Estimated by a model fitted to DFT

cubic YNi2(111)/trigonal V6C5(0001) interface
functional: surrogate r2SCAN+rVV10
work of separation: 4.25 J/m²

P63/mmc SrCuAs(10-10) on Fm-3m BaO(100)
functional: surrogate r2SCAN+rVV10
work of separation: 0.68 J/m²

rhombohedral PtTe(0001)/orthorhombic ZrTe5(010) interface
functional: surrogate r2SCAN+rVV10
work of separation: 0.3 J/m²

cubic Ni3Si(110)/rhombohedral Ni3C(01-12) interface
functional: surrogate r2SCAN+rVV10
work of separation: 4.55 J/m²

tetragonal TaP(103)/cubic Sc4C3(110) interface
functional: surrogate r2SCAN+rVV10
remark: this method failed a lab check: work of separation
work of separation: 2.31 J/m²

monoclinic MgWO4(110)/orthorhombic Bi2TeO6(010) interface
functional: surrogate r2SCAN+rVV10
work of separation: 1.22 J/m²

La(111)/WB(110)
functional: surrogate r2SCAN+rVV10
remark: this method has passed no lab check, and failed one on pairs that react
work of separation: 3.12 J/m²

orthorhombic Bi2Al4O9(001)/tetragonal BaTiO3(100) interface
functional: surrogate r2SCAN+rVV10
work of separation: 0.98 J/m²

Pb(001)/N-ended Ta2N(−12−11)
functional: surrogate r2SCAN+rVV10
remark: this method has passed no lab check, and failed one on pairs that react
work of separation: 1.49 J/m²

P63/mmc K3P(10-10) on Fm-3m BaF2(111)
functional: surrogate r2SCAN+rVV10
work of separation: 0.23 J/m²

trigonal Te(10-10)/tetragonal KrF2(112) interface
functional: surrogate r2SCAN+rVV10
work of separation: 0.85 J/m²

tetragonal RbAlF4(111)/tetragonal Sr4As2O(001) interface
functional: surrogate r2SCAN+rVV10
work of separation: 0.5 J/m²

cubic Mg2GeO4(110)/hexagonal MoSe2(0001) interface
functional: surrogate r2SCAN+rVV10
work of separation: 0.39 J/m²

Im-3m Nb(111) on I41/amd YSi2(001)
functional: surrogate r2SCAN+rVV10
work of separation: 4.09 J/m²

cubic FeRh(111)/rhombohedral RbLaS2(0001) interface
functional: surrogate r2SCAN+rVV10
remark: this method failed a lab check: work of separation
work of separation: 0.35 J/m²

P42/mnm SnO2(100) on Pnma LaScO3(001)
functional: surrogate r2SCAN+rVV10
work of separation: 2.85 J/m²

P4/mbm Ta3B2(100) on Fm-3m LiF(100)
functional: surrogate r2SCAN+rVV10
remark: this method failed a lab check: work of separation
work of separation: 0.75 J/m²

cubic Co2MnAl(110)/cubic AgBr(110) interface
functional: surrogate r2SCAN+rVV10
remark: this method failed a lab check: work of separation
work of separation: 1.55 J/m²

cubic Ti3AlC(100)/tetragonal Ba3TiS5(001) interface
functional: surrogate r2SCAN+rVV10
remark: this method failed a lab check: work of separation
work of separation: 1.39 J/m²

I4/mmm La2BiO2(101) on P-3m1 Ta2C(10-10)
functional: surrogate r2SCAN+rVV10
work of separation: 2.35 J/m²

Ag(111)/YTaO4(010)
functional: surrogate r2SCAN+rVV10
remark: this method failed a lab check: a work of adhesion's change between two substrates
work of separation: 0.58 J/m²

Cu(001) on Mo2C(101) (ζ-Fe2N structure)
functional: surrogate r2SCAN+rVV10
remark: this method has passed no lab check, and failed one on pairs that react
work of separation: 3.23 J/m²

Fd-3m LuRh2(100) on I4/mcm Nb5Si3(100)
functional: surrogate r2SCAN+rVV10
work of separation: 4.33 J/m²

Ccce AuSn4(001) on Ibam SiSe2(100)
functional: surrogate r2SCAN+rVV10
remark: this method failed a lab check: work of separation
work of separation: 0.24 J/m²